Machine-learning estimates, not calculations

Task: estimate the estimated HSE06 hybrid DFT result for the Va_O–N_i pair in monoclinic HfO2 (space group P21/c).
Answer: E_bind (Va_O[+2] + N_i[+2] -> (Va_O–N_i)[+4], energy cost of separating the pair) -0.22 eV